Calculated results with some random noise added

diamond (C), Si-on-C substitution next to the B_C substitutional defect by approximate HSE06 → binding energy (positive if they attract) (B_C(-1) + Si_C(0) + h⁺ → B_C–Si_C(0)) 0.24 eV
monoclinic ZrO2 [P21/c], F interstitial beside Ga replacing a Zr atom by approximate HSE06 (remark: the host may rearrange around F_i(0); F_i can rearrange into a lower defect) → complex binding energy, Ga_Zr(0) + F_i(0) → Ga_Zr–F_i(0) 2.36 eV